These calculated values have been blurred a little, so none is exact

crystal; space group; case; functional; remark; result
ZrO2; -; +3 state of Al(i), tetragonal; approximate r2SCAN; "1 of the search's elastic bands or relaxations gave no result, which could hide a lower path; The r2SCAN search in 96 sites also met a path whose top is at only about 2.1 eV"; energy barrier for diffusion (excluding formation) (within the (0 0 1) plane) 3.32 eV
2H-MoS2; -; Se on S's site next to a vacancy of Mo; approximate HSE06; -; CBM-referenced depth of ε(-1/-2) 0.26 eV
zinc-blende GaAs; -; one Cu atom in place of a host Ga atom directly beside one Sn atom in place of a host Ga atom; approximate HSE06; -; binding energy (positive if they attract) (Cu_Ga(-2) + Sn_Ga(+1) → Cu_Ga–Sn_Ga(-1)) 0.57 eV
α-Al2O3; -; vacant Al site beside a Cl atom occupying an O site; approximate HSE06; Cl_O–v_Al can rearrange into a lower defect; position of the +1/0 level above the VBM 1.04 eV
α-quartz SiO2; -; C_Si-P_Si pair; approximate HSE06; -; binding energy (attraction positive) for C_Si(0) + P_Si(+1) → C_Si–P_Si(+1) 0.22 eV
HfO2; Pca21; Sr on Hf's site next to Y on Hf's site; approximate HSE06; the host may rearrange around Sr_Hf(+1); binding energy associated with Sr_Hf(+1) + Y_Hf(-1) → Sr_Hf–Y_Hf(0) 0.17 eV
B4 ZnO; -; Na on Zn's site next to a vacancy of Zn; approximate HSE06; the host may rearrange around Na_Zn–v_Zn(0); 0/-2 level, VBM-referenced 1 eV
c-BN; -; Mg substituting for B and substitutional C on the N site side by side; approximate HSE06; -; binding energy (positive if they attract) (C_N(0) + Mg_B(-1) → C_N–Mg_B(-1)) 0.75 eV
wurtzite AlN; P63mc; Ge replacing an Al atom next to Hf at an Al site; approximate HSE06; -; neutral complex dissociation energy 1.84 eV
3C-SiC; F-43m; Al occupying one Si site and Al at a site normally held by Si on neighbouring sites; approximate HSE06; Al_Si(0) may not be converged; binding energy of the neutral pair 0.43 eV
HfZrO4; Pc; La substituting for Zr paired with a N_O substitution, an ordered alloy; approximate HSE06; -; energy released by the reaction La_Zr(-1) + N_O(+3) → La_Zr–N_O(+2) 1.02 eV
bixbyite Y2O3; -; Al-on-Y substitution and interstitial O side by side; approximate HSE06; -; ε(+2/0) − E_V 0.92 eV